Crystal; Space group; System; Theory; VBM depth below vacuum [eV]
calcium hafnium nitride CaHfN2; I4_1/amd, tetragonal; (100) face, from the bulk band edges; ML-HSE; 3.7
cesium barium hafnium oxide Cs2BaHf2O6; I4/mmm, tetragonal; (001) face, from the bulk band edges; ML-r²SCAN; 3.0
sodium lithium tantalum oxide NaLi2TaO4; C2/c, monoclinic; (001) face, from the bulk band edges; ML-HSE; 6.8
ordered Sr0.5Ca0.5CO3 (100); P2_1/m, monoclinic; from the bulk band edges; ML-HSE; 7.3
CaHfSiO5 (100); C2/c, monoclinic; from the bulk band edges; ML-r²SCAN; 7.2
magnesium manganese oxide Mg3MnO4; P2/c, monoclinic; (10-1) face, from the bulk band edges; ML-HSE; 4.5
gadolinium lutetium oxide GdLuO3; P6_3/mmc, hexagonal; (11-20) face, from the bulk band edges; ML-HSE; 5.6
BCT-ZnO (211); -; from the bulk band edges; ML-r²SCAN; 6.1